ML-r2SCAN+rVV10 predicts that LaZr7Ni29P15 [P-31m] has an average sound velocity of 3.76 km/s.

ML-r²SCAN predicts that SrCa2LaIn2Ga12 [Immm] has an average sound velocity of 2.66 km/s.

ML-r²SCAN predicts that Rh2CoPdCu4 [Amm2] has an average sound velocity of 2.79 km/s.

ML-r2SCAN+rVV10 predicts that BaTlCuTe3 [Pnma] has an average sound velocity of 1.62 km/s.

ML-r2SCAN+rVV10 predicts that C4H7LiPo6 [P21/c, #14] has an average sound velocity of 1.35 km/s.

ML-r2SCAN+U predicts that Ca21Hg3O28F20 [P1, #1] has an average sound velocity of 3.30 km/s.

ML-r²SCAN gives Mg5AuGa2 [Pbam, #55] an average sound velocity of 2.48 km/s.

ML-r²SCAN gives K4VP3O12 [Amm2, #38] an average sound velocity of 3.15 km/s.

ML-r²SCAN gives SnSe [Pnma] an average sound velocity of 1.93 km/s.

ML-r²SCAN predicts that Ta2Nb2Ru [I4/mmm, #139] has an average sound velocity of 2.88 km/s.

ML-r²SCAN gives La2Ti3Si4 [P21/c, #14] an average sound velocity of 4.03 km/s.

ML-r²SCAN predicts that Ba2Na2Mg9Al16Ga [P2/c, #13] has an average sound velocity of 3.74 km/s.

ML-r²SCAN predicts that Ni4Ag5 [I4/mmm, #139] has an average sound velocity of 2.41 km/s.

ML-r²SCAN predicts that Sc2Si4NiPt [Cmcm, #63] has an average sound velocity of 3.60 km/s.

ML-r2SCAN+rVV10 gives BaAsBi [C2/m] an average sound velocity of 1.76 km/s.

ML-r2SCAN+rVV10 gives FrCd5Cl11 [C2/m, #12] an average sound velocity of 1.76 km/s.

ML-r²SCAN predicts that ScTiIrAg [F-43m] has an average sound velocity of 2.10 km/s.

ML-r²SCAN gives SrAgZn6 [P4/mmm, #123] an average sound velocity of 1.93 km/s.

ML-r2SCAN+rVV10 predicts that CdLaInTe3 [Cmcm, #63] has an average sound velocity of 1.48 km/s.

ML-r2SCAN+rVV10 predicts that InTa2AsSe2 [P-1, #2] has an average sound velocity of 2.19 km/s.

ML-r²SCAN predicts that Ag6AuZn [P-6m2, #187] has an average sound velocity of 1.77 km/s.

ML-r²SCAN predicts that Mn2GeSi [P21, #4] has an average sound velocity of 3.95 km/s.

ML-r²SCAN gives YZrIr8B2 [P6/mmm, #191] an average sound velocity of 2.97 km/s.

ML-r²SCAN gives Ca2Cd3Bi2 [C2/m] an average sound velocity of 1.79 km/s.

ML-r²SCAN predicts that Gd2IrRuO6 [I4/mmm, #139] has an average sound velocity of 3.11 km/s.

ML-r2SCAN+rVV10 predicts that Sr2HfCu5BiTe3Se5 [C2/c, #15] has an average sound velocity of 2.00 km/s.

ML-r²SCAN predicts that MnAl2Co5Au10 [P-4m2, #115] has an average sound velocity of 1.87 km/s.

ML-r²SCAN gives BaSr12Pt6 [Im-3] an average sound velocity of 1.65 km/s.

ML-r²SCAN gives Bi2W3O12 [P21/c] an average sound velocity of 2.44 km/s.

ML-r²SCAN predicts that Sr6Ca5Mg [Immm] has an average sound velocity of 2.01 km/s.

ML-r2SCAN+rVV10 gives Y5Si2Bi2 [Cmce] an average sound velocity of 2.70 km/s.

ML-r²SCAN gives Tm7Cr9O24 [Cm, #8] an average sound velocity of 4.06 km/s.